# Output of a DFT surrogate (not simulated directly)

We ran ML-r2SCAN+rVV10 on monolayer ZrNCl on HfN(100) and found that its unrelaxed W_sep is 1.50 J m-2. When Al2FLiO3 (R-3m) is calculated with ML-r2SCAN, the effective mass (holes) is 2.64 mₑ. We ran ML-r2SCAN+rVV10 on the (20-1) surface of Cd7O10Tl2 (C2) and found that its specific surface energy is 1.04 J m-2. When a BeO(10-10)/GaAs(100) stack, coincidence cell 2 is calculated with ML-r2SCAN+rVV10 with HSE06 band edges, the valence-band edge of BeO above that of GaAs is -4.49 eV. We ran ML-r2SCAN with hybrid band edges on amorphous GaTaO4 on 4H-SiC (remark: a learned potential made the glass; this method failed a lab check) and found that its conduction band offset (GaTaO4 minus 4H-SiC) is 0.43 eV. When a Ti-on-N antisite in N4SiTi2 (P-42m) is calculated with ML-r2SCAN with HSE06 band edges (remark: further charges may be stable), the (+/0) defect level above the top of the valence band is 1.91 eV. We ran ML-HSE06 on AsSbO4 (Pna21) and found that its ε_inf is 3.80. When Al2Se3TeZn (P1) (for T = 300 K) is calculated with ML-r2SCAN+rVV10, the isotopically pure lattice thermal conductivity is 8.6 W/(m K). We ran ML-r2SCAN+rVV10 on TlGaCl5 (P-1) and found that its G-modulus is 5.2 GPa. We ran ML-r2SCAN on the (331) surface of Ba2HfIrO6 (Fm-3m) and found that its work function is 4.10 eV. When the (230) surface of Al4Rh2Sc5 (Pbam) is calculated with ML-r2SCAN, the specific surface energy is 1.61 J m-2. When Al2Ga3Zr (Cmcm) is calculated with ML-r2SCAN, the bare plasma frequency ω_pl is 4.43 eV. We ran ML-r2SCAN+rVV10 on a neutral missing S atom in CuPbS3Sc (Cmcm) (S-rich) and found that its formation energy is 2.91 eV. We ran ML-r2SCAN on O25Ta9V (I-4) and found that its conduction-band effective mass is 2.54 mₑ. When GaO6ScTiZn (P2_1/m) is calculated with ML-r2SCAN+rVV10, the formation energy from the elements is -2.84 eV atom⁻¹. We ran ML-r2SCAN+rVV10 with HSE06 band edges on Ccce AuSn4(010) on F-43m ZnTe(110) (remark: this method failed a lab check) and found that its n-SBH is 1.34 eV. We ran ML-r2SCAN+U on Mn and Pt on each other's sites in MnPt2O5 (Pbcn) (charge: 0) and found that its antisite pair formation energy (nearby sites) is 0.68 eV. We ran ML-r2SCAN on Al3Co14Fe2Ir21Mo3Zn21 (P2/m) and found that its predicted energy gap is 0.00 eV. We ran ML-r2SCAN on AgPt3Ti2 (Pmc2_1) and found that its r2SCAN plasma frequency is 2.88 eV. When the (013) surface of Rb (elemental rubidium) (Fddd) is calculated with ML-r2SCAN, the work function is 2.10 eV. When Rh on the Se site in Ge2Se5Sr2 (P2_1/c) is calculated with ML-r2SCAN+rVV10 with HSE06 band edges (remark: further charges may be stable), the (0/-) defect level above the top of the valence band is 1.21 eV. When CePtW (C2/m) is calculated with ML-r2SCAN, the predicted energy gap is 0.00 eV. We ran ML-r2SCAN on W and Fe on each other's sites in Fe2W4Si5 (Ibam) (charge: 0) and found that its antisite pair formation energy (nearby sites) is 0.57 eV. We ran an ML model of a dielectric-dependent hybrid + spin-orbit coupling on the interface of SrZr0.25Sn0.75O3 with LaGa0.25Sc0.75O3 on Ba0.5Sr0.5HfO3(001) (remark: this method failed a lab check) and found that its valence-band edge of SrZr0.25Sn0.75O3 above that of LaGa0.25Sc0.75O3 is -0.58 eV. We ran ML-r2SCAN on non-crystalline Si0.58Y0.23Al0.19O1.79 (remark: a learned potential made the glass) and found that its predicted E_g including tail states is 4.68 eV. We ran ML-r2SCAN+rVV10 on amorphous Y44Zr32Al24 oxide (remark: a learned potential made the glass) and found that its mass density (ρ) is 4.89 g/cm³. When the (331) surface of BeIr2Pd (Fm-3m) is calculated with ML-r2SCAN, the work function is 5.06 eV. When the (20-3) surface of PbTa8S8 (C2/m) is calculated with ML-PBEsol, the work function is 4.00 eV. We ran ML-r2SCAN+rVV10 with HSE06 band edges on Au on the Te site in BeCu2SiTe4 (I-42m) (growth conditions most conducive to defect formation) (remark: further charges may be stable) and found that its formation energy ΔE_f with the Fermi level at the center of the bandgap is 1.98 eV. When a missing Sb atom in BiRb6Sb2Te12Y3 (P-1) is calculated with ML-HSE06 (remark: further charges may be stable), the (+/0) defect level above the top of the valence band is 0.49 eV. We ran ML-r2SCAN on Al16CdN16O16Zn15 (Cm) and found that its predicted energy gap is 2.30 eV. We ran ML-r2SCAN+D3 on non-crystalline Sb19Se73Si8 (remark: a learned potential made the glass) and found that its predicted electronic gap not counting tail states is 1.30 eV.